Compound	Method	Remark	Result
junction between NaSbO3 and Sr0.5Ca0.5Zr0.5Hf0.5O3, coherently strained to (001)-oriented SrTiO3	an ML model of a dielectric-dependent hybrid + SOC	this method failed a lab check	barrier height for electrons going from NaSbO3 to Sr0.5Ca0.5Zr0.5Hf0.5O3 3.4 eV
junction between LaGaO3 and LaAlxSc1−xO3 (x = 0.5), coherently strained to (001)-oriented SrZr0.5Sn0.5O3	an ML model of a dielectric-dependent hybrid + SOC	this method failed a lab check	barrier height for electrons going from LaGaO3 to LaAl0.5Sc0.5O3 0.8 eV
junction between CaxPb1−xHfO3 (x = 0.5) and SrHfO3, coherently strained to (001)-oriented KNbO3	an ML model of a dielectric-dependent hybrid + SOC	this method failed a lab check	barrier height for electrons going from Ca0.5Pb0.5HfO3 to SrHfO3 0.5 eV
junction between Sr0.5Pb0.5Ti0.25Ge0.75O3 and PbTixGe1−xO3 (x = 0.25), coherently strained to (001)-oriented KTa0.75Sb0.25O3	an ML model of a dielectric-dependent hybrid + SOC	this method failed a lab check	barrier height for electrons going from Sr0.5Pb0.5Ti0.25Ge0.75O3 to PbTi0.25Ge0.75O3 -0.3 eV
junction between Ba0.5Pb0.5Sn0.5Ti0.5O3 and SrZrO3, coherently strained to (001)-oriented Ba0.5Ca0.5HfO3	an ML model of a dielectric-dependent hybrid + SOC	this method failed a lab check	barrier height for electrons going from Ba0.5Pb0.5Sn0.5Ti0.5O3 to SrZrO3 1.3 eV
junction between AgNbO3 and BaxPb1−xHfO3 (x = 0.5), coherently strained to (001)-oriented SrTiO3	an ML model of a dielectric-dependent hybrid + SOC	this method failed a lab check	barrier height for electrons going from AgNbO3 to Ba0.5Pb0.5HfO3 1.4 eV
junction between BaxSr1−xZrO3 (x = 0.5) and BaxSr1−xHfO3 (x = 0.5), coherently strained to (001)-oriented Ba0.5Ca0.5ZrO3	an ML model of a dielectric-dependent hybrid + SOC	this method failed a lab check	barrier height for electrons going from Ba0.5Sr0.5ZrO3 to Ba0.5Sr0.5HfO3 0.5 eV
junction between β-(AlxGa1−x)2O3 (x = 0.625) and β-(AlxGa1−x)2O3 (x = 0.25), coherently strained to (−201)-oriented β-Ga2O3	an ML model of a dielectric-dependent hybrid + SOC	this method failed a lab check	barrier height for electrons going from β-Al1.25Ga0.75O3 to β-Al0.5Ga1.5O3 -0.7 eV
junction between YInO3 and BaSnO3, coherently strained to (001)-oriented PbSn0.75Ti0.25O3	an ML model of a dielectric-dependent hybrid + SOC	this method failed a lab check	barrier height for electrons going from YInO3 to BaSnO3 -2.1 eV
β-Al0.75Ga1.25O3/β-Al0.75In0.25GaO3 on β-Ga2O3(010)	an ML model of a dielectric-dependent hybrid + SOC	this method failed a lab check	barrier height for electrons going from β-Al0.75Ga1.25O3 to β-Al0.75In0.25GaO3 -0.3 eV
junction between NaTaxNb1−xO3 (x = 0.75) and LaxY1−xScO3 (x = 0.5), coherently strained to (001)-oriented KTaO3	an ML model of a dielectric-dependent hybrid + SOC	this method failed a lab check	barrier height for electrons going from NaTa0.75Nb0.25O3 to La0.5Y0.5ScO3 2.6 eV
β-AlIn0.25Ga0.75O3/β-Al1.25In0.5Ga0.25O3 on β-Ga2O3(−201)	an ML model of a dielectric-dependent hybrid + SOC	this method failed a lab check	barrier height for electrons going from β-AlIn0.25Ga0.75O3 to β-Al1.25In0.5Ga0.25O3 0.0 eV
junction between PbTiO3 and BaTiO3, coherently strained to (001)-oriented Ba0.5Pb0.5TiO3	an ML model of a dielectric-dependent hybrid + SOC	this method failed a lab check	barrier height for electrons going from PbTiO3 to BaTiO3 0.0 eV
junction between KNbO3 and BaHfxSn1−xO3 (x = 0.5), coherently strained to (001)-oriented SrHfO3	an ML model of a dielectric-dependent hybrid + SOC	this method failed a lab check	barrier height for electrons going from KNbO3 to BaHf0.5Sn0.5O3 3.4 eV
junction between KxAg1−xNbO3 (x = 0.5) and SrTiO3, coherently strained to (001)-oriented La0.5Y0.5Ga0.25Sc0.75O3	an ML model of a dielectric-dependent hybrid + SOC	this method failed a lab check	barrier height for electrons going from K0.5Ag0.5NbO3 to SrTiO3 0.6 eV
junction between Ba0.5Ca0.5Hf0.25Ti0.75O3 and SrHfO3, coherently strained to (001)-oriented LaScO3	an ML model of a dielectric-dependent hybrid + SOC	this method failed a lab check	barrier height for electrons going from Ba0.5Ca0.5Hf0.25Ti0.75O3 to SrHfO3 2.3 eV
junction between β-Al0.25In0.5Ga1.25O3 and β-(AlxIn1−x)2O3 (x = 0.75), coherently strained to (010)-oriented β-Al0.25In0.25Ga1.5O3	an ML model of a dielectric-dependent hybrid + SOC	this method failed a lab check	barrier height for electrons going from β-Al0.25In0.5Ga1.25O3 to β-Al1.5In0.5O3 1.1 eV
junction between NaTaO3 and KTaO3, coherently strained to (001)-oriented CaZr0.75Ti0.25O3	an ML model of a dielectric-dependent hybrid + SOC	this method failed a lab check	barrier height for electrons going from NaTaO3 to KTaO3 -0.3 eV
junction between BaxPb1−xSnO3 (x = 0.5) and Ca0.5Pb0.5Hf0.25Ge0.75O3, coherently strained to (001)-oriented NdScO3	an ML model of a dielectric-dependent hybrid + SOC	this method failed a lab check	barrier height for electrons going from Ba0.5Pb0.5SnO3 to Ca0.5Pb0.5Hf0.25Ge0.75O3 1.1 eV
junction between SrSnO3 and Ba0.5Sr0.5Zr0.75Sn0.25O3, coherently strained to (001)-oriented SrTiO3	an ML model of a dielectric-dependent hybrid + SOC	this method failed a lab check	barrier height for electrons going from SrSnO3 to Ba0.5Sr0.5Zr0.75Sn0.25O3 1.7 eV
junction between AgNbO3 and Ba0.5Pb0.5Hf0.75Ti0.25O3, coherently strained to (001)-oriented NdScO3	an ML model of a dielectric-dependent hybrid + SOC	this method failed a lab check	barrier height for electrons going from AgNbO3 to Ba0.5Pb0.5Hf0.75Ti0.25O3 1.2 eV
junction between LaScO3 and NaSbO3, coherently strained to (001)-oriented KTaO3	an ML model of a dielectric-dependent hybrid + SOC	this method failed a lab check	barrier height for electrons going from LaScO3 to NaSbO3 -3.9 eV
junction between PbZrxGe1−xO3 (x = 0.25) and La0.5Bi0.5Lu0.5Y0.5O3, coherently strained to (001)-oriented BaSnO3	an ML model of a dielectric-dependent hybrid + SOC	this method failed a lab check	barrier height for electrons going from PbZr0.25Ge0.75O3 to La0.5Bi0.5Lu0.5Y0.5O3 1.4 eV
junction between β-(AlxGa1−x)2O3 (x = 0.375) and β-AlGaO3, coherently strained to (001)-oriented β-Al1.25In0.5Ga0.25O3	an ML model of a dielectric-dependent hybrid + SOC	this method failed a lab check	barrier height for electrons going from β-Al0.75Ga1.25O3 to β-AlGaO3 0.3 eV
junction between SrZrxSn1−xO3 (x = 0.5) and BaSnO3, coherently strained to (001)-oriented NdScO3	an ML model of a dielectric-dependent hybrid + SOC	this method failed a lab check	barrier height for electrons going from SrZr0.5Sn0.5O3 to BaSnO3 -3.3 eV
junction between YInO3 and LaInO3, coherently strained to (001)-oriented Ba0.5Sr0.5Hf0.5Sn0.5O3	an ML model of a dielectric-dependent hybrid + SOC	this method failed a lab check	barrier height for electrons going from YInO3 to LaInO3 0.2 eV
junction between LaScO3 and LaxBi1−xScO3 (x = 0.5), coherently strained to (001)-oriented La0.5Y0.5ScO3	an ML model of a dielectric-dependent hybrid + SOC	this method failed a lab check	barrier height for electrons going from LaScO3 to La0.5Bi0.5ScO3 -1.6 eV
junction between β-Al0.25In0.25Ga1.5O3 and β-Al1.25In0.5Ga0.25O3, coherently strained to (−201)-oriented β-Al0.75In0.5Ga0.75O3	an ML model of a dielectric-dependent hybrid + SOC	this method failed a lab check	barrier height for electrons going from β-Al0.25In0.25Ga1.5O3 to β-Al1.25In0.5Ga0.25O3 0.6 eV
junction between PbZrxTi1−xO3 (x = 0.25) and Sr0.5Pb0.5Zr0.5Ti0.5O3, coherently strained to (001)-oriented PbZr0.25Ti0.75O3	an ML model of a dielectric-dependent hybrid + SOC	this method failed a lab check	barrier height for electrons going from PbZr0.25Ti0.75O3 to Sr0.5Pb0.5Zr0.5Ti0.5O3 0.8 eV
β-Ga2O3/β-Al1.5Ga0.5O3 on β-Al0.5In0.25Ga1.25O3(−201)	an ML model of a dielectric-dependent hybrid + SOC	this method failed a lab check	barrier height for electrons going from β-Ga2O3 to β-Al1.5Ga0.5O3 1.2 eV
junction between β-(AlxGa1−x)2O3 (x = 0.375) and β-AlGaO3, coherently strained to (001)-oriented β-In0.25Ga1.75O3	an ML model of a dielectric-dependent hybrid + SOC	this method failed a lab check	barrier height for electrons going from β-Al0.75Ga1.25O3 to β-AlGaO3 0.3 eV
junction between KxNa1−xNbO3 (x = 0.5) and BiAlxSc1−xO3 (x = 0.25), coherently strained to (001)-oriented KTaO3	an ML model of a dielectric-dependent hybrid + SOC	this method failed a lab check	barrier height for electrons going from K0.5Na0.5NbO3 to BiAl0.25Sc0.75O3 1.1 eV